Approximate values from a learned model for materials that may not exist (not calculations):

ML-r2SCAN+U gives the Mn5O8 (100) surface (C2/m, #12) an isotropic part of the surface stress tensor (positive for tension) of -1.87 N/m. ML-r2SCAN+rVV10 gives the LiPbCl3 (111) surface (Cmcm, #63) an isotropic part of the surface stress tensor (positive for tension) of 0.18 N/m. ML-r2SCAN predicts that the ZnZr3N4 (105) surface (I4/mmm, #139) has an isotropic part of the surface stress tensor (positive for tension) of 2.96 N/m. ML-r2SCAN predicts that the CaMg5N4 (0001) surface (P63/mmc, #194) has an isotropic part of the surface stress tensor (positive for tension) of 1.38 N/m. ML-r2SCAN+rVV10 gives the HgO (010) surface (Pnma, #62) an isotropic part of the surface stress tensor (positive for tension) of 0.20 N/m. ML-r2SCAN gives the TiW (101) surface (Imma, #74) an isotropic part of the surface stress tensor (positive for tension) of 2.12 N/m. ML-r2SCAN gives the CaGa2SiO6 (100) surface (C2/c, #15) an isotropic part of the surface stress tensor (positive for tension) of -0.39 N/m. ML-r2SCAN gives the Cu (211) surface (Im-3m, #229) an isotropic part of the surface stress tensor (positive for tension) of 1.72 N/m. ML-r2SCAN gives the HfWC (10-10) surface (P-62m, #189) an isotropic part of the surface stress tensor (positive for tension) of 2.35 N/m. ML-r2SCAN gives the bcc In (100) surface an isotropic part of the surface stress tensor (positive for tension) of 0.59 N/m. ML-r2SCAN gives the (231) surface of Ca2Pb2WO8 (I-4) an isotropic part of the surface stress tensor (positive for tension) of 0.52 N/m. ML-r2SCAN predicts that the Ga2S3 (10-11) surface (R-3c, #167) has an isotropic part of the surface stress tensor (positive for tension) of 0.57 N/m. ML-r2SCAN predicts that the BaLa2Ge2 (103) surface (I4/mmm, #139) has an isotropic part of the surface stress tensor (positive for tension) of 0.69 N/m. ML-r2SCAN predicts that the Sc5Mg3 (100) surface (I4/mcm, #140) has an isotropic part of the surface stress tensor (positive for tension) of 0.58 N/m. ML-r2SCAN predicts that the La2Mg4IrMn (010) surface (Amm2, #38) has an isotropic part of the surface stress tensor (positive for tension) of 0.65 N/m. ML-r2SCAN gives the ScTi2InN (100) surface (P4/mmm, #123) an isotropic part of the surface stress tensor (positive for tension) of 1.99 N/m. ML-r2SCAN+rVV10 gives the GeTe3 (001) surface (Pnma, #62) an isotropic part of the surface stress tensor (positive for tension) of 0.13 N/m. ML-r2SCAN gives the (001) surface of GaAs (Pnma) an isotropic part of the surface stress tensor (positive for tension) of 0.23 N/m. ML-r2SCAN+rVV10 gives the BrOF3 (010) surface (P212121, #19) an isotropic part of the surface stress tensor (positive for tension) of -0.04 N/m. ML-r2SCAN+rVV10 predicts that the RbK4Sb3O (112) surface (I4/mcm, #140) has an isotropic part of the surface stress tensor (positive for tension) of 0.17 N/m. ML-r2SCAN+U gives the (010) surface of MnSn(BiO3)2 (Pma2) an isotropic part of the surface stress tensor (positive for tension) of 0.64 N/m. ML-r2SCAN gives the (130) surface of V4GeCo2 (Cmcm) an isotropic part of the surface stress tensor (positive for tension) of 2.44 N/m. ML-r2SCAN+rVV10 predicts that the (0001) surface of V2Se3 (R-3m) has an isotropic part of the surface stress tensor (positive for tension) of 0.24 N/m. ML-r2SCAN predicts that the ordered Zr0.5Ti0.5O2 (001) surface (I41/a, #88) has an isotropic part of the surface stress tensor (positive for tension) of 2.99 N/m.